Estimates for ideal, clean interfaces

Q: What does ML-estimated r2SCAN+rVV10 give for IrGe$_{4}$(10$\bar{1}$0) grown on Co$_{2}$B(101)?
A: The work of separation is 3.26 J/m².

Q: What does ML-estimated r2SCAN+rVV10 give for Pd$_{3}$Sn(100) grown on CsPbCl$_{3}$(100) (remark: this method failed a lab check: work of separation)?
A: The work of separation is 0.96 J/m².

Task: estimate the ML-estimated r2SCAN+rVV10 result for Ta$_{3}$N$_{5}$(110) grown on ZnGeN$_{2}$(010).
Answer: work of separation 1.69 J/m²

Q: What does ML-estimated r2SCAN+rVV10 give for W$_{2}$B(101) grown on Ti(10$\bar{1}$1)?
A: The work of separation is 5.68 J/m².